Approximate values from a learned model for known or invented materials:

We ran ML-r2SCAN on Cs2K6Rb4V6O21 [P21/c] and found that its predicted band gap is 3.98 eV.
We ran ML-r2SCAN+U on triclinic LiMg₂CoMn₂O₈ [P1̄] and found that its hole mass is 5.4 m_e.
We ran ML-r2SCAN on triclinic Ac₂Mo₂O₉ [P1] and found that its electronic permittivity is 4.14.
When the (110) facet of monoclinic Y₂C₃Se [C2/m] is calculated with ML-r2SCAN, the surface energy is 0.71 J/m2.
We ran ML-r2SCAN+rVV10 on BeHfTe [P4/nmm] and found that its plasma frequency is 3.33 eV.
When hexagonal Y₃CoGa₃Si₂ [P6̄2m] is calculated with ML-r2SCAN, the bulk modulus is 94 GPa.
When trigonal Mn₂Ga₆SiNi₈Pd₂ [P3̄m1] is calculated with ML-r2SCAN, the formation energy is -0.39 eV/atom.
When ruthenium dissolved at low concentration in cubic indium [Fm3̄m] is calculated with ML-r2SCAN, the heat of solution from its element is 1.16 eV.